Machine-learning estimates, not calculations

Calculations on F-43m SiGe(110) on C2/m Y2Si2O7(010) with surrogate r2SCAN+rVV10 yield a separation work of 0.7 J/m^2.